Crystal	Space group	Case	Method	Energy cost of swapping two nearby atoms [eV]
cubic Ti8Cr21Ag3	#225	Ti–Cr antisite pair, charge: 0	ML-r²SCAN	-0.1
Cr2Ni6Pt	C2/m	Pt and Cr on each other's sites, charge: 0	ML-r²SCAN	0.2
hexagonal Mg7Ni2BiAs4	#176	Bi–Mg antisite pair, charge: 0	ML-r2SCAN+rVV10	1.9
cubic AcSc3O6	#206	Sc–Ac antisite pair, charge: 0	ML-r²SCAN	-0.2
tetragonal SiH7CuAs9	#134	Si–As antisite pair, charge: 0	ML-r2SCAN+rVV10	0.8
tetragonal Zr2Ga	#139	Ga–Zr antisite pair, charge: 0	ML-r²SCAN	1.7
L21 Ni2FeAl	-	Al–Fe antisite pair, charge: 0	ML-r²SCAN	0.1
SmMn2Ge2	I4/mmm	Ge and Mn on each other's sites, charge: 0	ML-r²SCAN	2.6
rhombohedral Ga5Ge2Bi	#166	Bi–Ge antisite pair, charge: 0	ML-r²SCAN	0.1
triclinic Al3Sn2F17	#2	Al–Sn antisite pair, charge: 0	ML-r²SCAN	1.0
rhombohedral VIn2	#166	In–V antisite pair, charge: 0	ML-r²SCAN	1.7
trigonal Ge3Te5	#164	Ge–Te antisite pair, charge: 0	ML-r2SCAN+rVV10	0.8
tetragonal Nb8Mn	#139	Mn–Nb antisite pair, charge: 0	ML-r²SCAN	-0.1
orthorhombic YCoAu	#62	Co–Au antisite pair, charge: 0	ML-r²SCAN	0.4
tetragonal MgCdSe2	#122	Cd–Mg antisite pair, charge: 0	ML-r2SCAN+rVV10	0.1
orthorhombic Ir3Cu4Ge4	#71	Ge–Cu antisite pair, charge: 0	ML-r²SCAN	0.8
triclinic Ir23Ge3O3	#2	Ir–Ge antisite pair, charge: 0	ML-r²SCAN	0.2
monoclinic CaLaY2S4	#10	Ca–Y antisite pair, charge: 0	ML-r²SCAN	-0.1
cubic Sc3TiTe	#221	Ti–Sc antisite pair, charge: 0	ML-r²SCAN	0.6
monoclinic GdVO3	#14	Gd–V antisite pair, charge: 0	ML-r2SCAN+U	2.8
tetragonal Cu2YO4	#88	Cu–Y antisite pair, charge: 0	ML-r²SCAN	3.7
Ir2Co11	I-43m	Ir and Co on each other's sites, charge: 0	ML-r²SCAN	-0.1
rhombohedral Th8Co3IrSe4	#166	Co–Ir antisite pair, charge: 0	ML-r2SCAN+rVV10	-0.1
orthorhombic WCd7As16	#23	W–Cd antisite pair, charge: 0	ML-r2SCAN+rVV10	3.0